At the ML-DFT-r2SCAN level, GaTaO4 (Pnc2, no. 30) shows a m_h* (DOS) of 5.0 m₀.